Machine-learning estimates, not calculations

When the sinoite-structured Si2N2O (110)–Be (0001) interface is calculated with ML-r²SCAN+rVV10 (remark: this method failed its lab check), the separation work is 1.62 J m-2.